A fitted model's guesses (not simulated directly).

We ran ML-DFT-r2SCAN on PaPd2In (space group Fm-3m) and found that its room-temperature resistivity is 44.7 μΩ-cm.

When Ca8ZrV3C12 (space group P2/m) is calculated with ML-DFT-r2SCAN, the room-temperature resistivity is 88 μΩ-cm.